{"compound": "monoclinic La2Ru2Ga2Pd", "space_group": "C2/m", "method": "ML-r²SCAN", "reflectance (633 nm) [%]": 54.9}